Machine-learning estimates, not calculations

crystal; method; remark; result
hexagonal Hf(10-10)/AlB2-type YSi2(10-10) stack; ML-estimated r2SCAN+rVV10; -; work per unit area to separate the interface into two free surfaces 3.27 J/m²
η′-Cu6Sn5(100)/tetragonal Ta2Ni(101) stack; ML-estimated r2SCAN+rVV10; -; work per unit area to separate the interface into two free surfaces 3.6 J/m²
tetragonal TaMoN(001)/rhombohedral HgIn(10-14) stack; ML-estimated r2SCAN+rVV10; -; work per unit area to separate the interface into two free surfaces 1.31 J/m²
orthorhombic Ir3Si4(100)/tetragonal Bi2OS2(001) stack; ML-estimated r2SCAN+rVV10; this method failed a lab check: work of separation; work per unit area to separate the interface into two free surfaces 1.07 J/m²
fcc Cu(111)/rhombohedral BaSnF6(11-20) stack; ML-estimated r2SCAN+rVV10; this method failed a lab check: work of separation; work per unit area to separate the interface into two free surfaces 0.35 J/m²
orthorhombic PtGe(101)/tetragonal TaO2(100) stack; ML-estimated r2SCAN+rVV10; -; work per unit area to separate the interface into two free surfaces 0.94 J/m²
β-WP2(010)/hexagonal CuS(0001) stack; ML-estimated r2SCAN+rVV10; -; work per unit area to separate the interface into two free surfaces 1.22 J/m²
P-3m1 Pr2O3(0001) on I-42d MgGeP2(110); ML-estimated r2SCAN+rVV10; -; work per unit area to separate the interface into two free surfaces 1.19 J/m²
rhombohedral RbSmO2(0001)/tetragonal SnO2(100) stack; ML-estimated r2SCAN+rVV10; -; work per unit area to separate the interface into two free surfaces 0.6 J/m²
Ca(001) on SrVO3(110) (cubic perovskite structure); ML-estimated r2SCAN+rVV10; this method has passed no lab check, and failed one on pairs that react; reversible work per unit area to separate the interface into two free surfaces 1.78 J/m²
hcp Tl(0001)/orthorhombic Ba3P4(100) stack; ML-estimated r2SCAN+rVV10; this method failed a lab check: work of separation; work per unit area to separate the interface into two free surfaces 0.8 J/m²
Zn(0001) on Y2SiO5(−111) (X2 oxyorthosilicate structure); ML-estimated r2SCAN+rVV10; this method failed a lab check: a work of adhesion's change between two substrates; reversible work per unit area to separate the interface into two free surfaces 0.75 J/m²